{"compound": "Li4CaBi2", "space_group": "R-3m", "method": "ML-DFT-r2SCAN", "effective mass of electrons [m_e]": 0.41}
{"compound": "Mg2ThBa2As4", "space_group": "P21", "method": "ML-r2SCAN+rVV10", "effective mass of electrons [m_e]": 0.53}
{"compound": "Th3SeS2O12", "space_group": "P1", "method": "ML-r2SCAN+rVV10", "effective mass of electrons [m_e]": 12.4}
{"compound": "Fe3LuTe2O12", "space_group": "P-1", "method": "ML-r2SCAN+U", "effective mass of electrons [m_e]": 3.0}
{"compound": "Ca2BiF", "space_group": "Cmcm", "method": "ML-r2SCAN+rVV10", "effective mass of electrons [m_e]": 0.41}
{"compound": "Sb2B3N3TeI", "space_group": "R32", "method": "ML-r2SCAN+rVV10", "effective mass of electrons [m_e]": 0.47}
{"compound": "Ga2AlTiCN3", "space_group": "R32", "method": "ML-DFT-r2SCAN", "effective mass of electrons [m_e]": 0.78}
{"compound": "BaGa2Si2O8", "space_group": "P21/c", "method": "ML-DFT-r2SCAN", "effective mass of electrons [m_e]": 0.47}
{"compound": "CdK3I5", "space_group": "Pnma", "method": "ML-r2SCAN+rVV10", "effective mass of electrons [m_e]": 0.50}
{"compound": "InP2", "space_group": "P43212", "method": "ML-DFT-r2SCAN", "effective mass of electrons [m_e]": 0.67}
{"compound": "Nb2Sb24O41", "space_group": "P222", "method": "ML-DFT-r2SCAN", "effective mass of electrons [m_e]": 1.84}
{"compound": "BeMg2Cs3TeSe5S3", "space_group": "Ibca", "method": "ML-r2SCAN+rVV10", "effective mass of electrons [m_e]": 2.51}
{"compound": "CrTiVS4", "space_group": "Cm", "method": "ML-DFT-r2SCAN", "effective mass of electrons [m_e]": 1.83}
{"compound": "In3CsS5", "space_group": "P21/c", "method": "ML-r2SCAN+rVV10", "effective mass of electrons [m_e]": 0.30}
{"compound": "PbBa2GeO5", "space_group": "P21", "method": "ML-DFT-r2SCAN", "effective mass of electrons [m_e]": 0.90}
{"compound": "SnGe2S3", "space_group": "P21/m", "method": "ML-r2SCAN+rVV10", "effective mass of electrons [m_e]": 0.36}